tetragonal Ge2In2Ni2Zn5Zr2 (No. 82) / ML-DFT (r2SCAN) / predicted band gap 0.0 eV
MgSnAs2 (Pbca) / ML-r2SCAN+rVV10 / mean lattice thermal conductivity with one isotope of each element at 300 K by the Boltzmann equation in r2SCAN 7 W/(m K)